Estimated by a model fitted to DFT

{"formula": "Si", "case": "Cr_i–Cr_i complex", "xc": "surrogate HSE06", "remark": "shallow levels aren't counted", "donor level (0/+) above Ev [eV]": 0.99}
{"formula": "α-Al2O3", "sg": "R-3c", "case": "S_O–F_O complex", "xc": "ML-predicted HSE06", "binding energy (positive = bound) for F_O^{+} + S_O^{+} → (F_O–S_O)^{2+} [eV]": -0.09}